Sr6Ca3Mg10Ge2Bi14 (P-31c) was studied in ML-r²SCAN+rVV10, where its atomization energy per atom equals 2.98 eV/atom. VFeBa₂O₆ (R3̄, rhombohedral) (evaluated at temperature T = 300 K) was studied in ML-r²SCAN+U, where its median lifetime of heat-carrying phonons equals 4.4 ps. TaBa₂N₃ (C2/c, monoclinic) was studied in ML-r2SCAN, where its IR intensity of the most intense mode equals 1809 km/mol. Within ML-r2SCAN, Pt₂Pd₂Ru (I4/mmm, tetragonal) is found to have a DOS at EF of 1.21 per eV per atom. Ni₄Ba₂B₅ (Cmcm, orthorhombic) was studied in ML-r2SCAN, where its Ranganathan–Ostoja-Starzewski anisotropy index equals 1.74. InTiZr₂ (C2/c, monoclinic) was studied in ML-r2SCAN, where its L* equals 79.2. Within ML-r²SCAN+U, Cu₃GeSe₅ (P2₁/m, monoclinic) is found to have a net magnetic moment μ of 0.000 μB/atom. Cr₅V₃ (P4/mmm, tetragonal) was studied in ML-r²SCAN+rVV10, where its average volume per atom equals 12.6 Å³/atom.